Estimates, from a fitted model

Columns: ML-estimated heat of formation [eV/atom]; ML-estimated Debye temperature θ_D [kelvin]; ML-estimated bulk modulus B [GPa]; ML-estimated room-temperature thermal conductivity [W/(m K)]; ML-estimated linear expansion coefficient [10⁻⁶/K]
V6ON5 (C2/m): -1.27 660 250 16 8.6
TiCuO3 (No. 167): -2.31 520 154 4.2 8.8
ZnH4(ClO)2: -1.19 260 18.9 1.5 26.2
CaCr1.7P0.3O4: -2.73 560 148 3.4 9.3
Mg2FePt3: -0.60 280 158 30 13.1
BaEr2 (No. 194): -0.02 130 23.4 5.3 15.4
ClH4Al(SO4)2: -1.59 400 29.2 2.1 23.7
CeSn2: -0.68 210 59 11 15.7
CaFe2Se4: -0.85 210 32.2 2.2 17.8
BaPtF6 (barium hexafluoroplatinate): -2.61 230 42.5 1.2 20.6
KV2AgO6: -2.09 280 41.2 1.2 15.0
TbGe2Co3: -0.52 430 150 21 10.8
Se0.73Te0.27: -0.01 160 17.4 1.4 28.0
AgIO2F2: -0.85 160 27.4 0.43 25.6
CeOF (cerium oxyfluoride): -4.15 380 116 4.3 14.0
Zn3P2Li4O10: -2.42 500 78 2.7 11.5
K2GeBr6O18: -0.43 240 21.6 1.3 40.1
Ca5Pb3: -0.61 210 36.8 1.3 19.3
CrSn3As4: -0.13 230 55 9 13.3
RbAlH4: -0.29 230 10.1 2.6 32.3
KBiCl4: -1.45 150 17.3 0.55 31.9
Cs3SbS3 (No. 14): -1.16 130 14.0 0.55 28.5
BiCl9Fe2: -1.01 170 15.9 1.0 22.4
Rb2Fe3I11: -0.70 110 11.6 0.64 30.0
TeF6 (tellurium hexafluoride): -2.07 180 8.8 1.9 31.5
Eu2FeO4: -2.87 370 137 3.8 9.7
K12Cd3Fe2Br4Cl18: -1.85 210 21.4 0.8 27.3
Ga2SiO5: -2.61 600 147 6.5 7.0
TbTeCl: -2.02 200 47.0 1.4 14.1
CoCl3 (cobalt(III) chloride) (No. 167): -0.86 250 28.1 1.9 24.2
Ag3SbSe2: -0.16 150 46.8 0.22 20.6
YbZn4: -0.31 260 66 33 19.2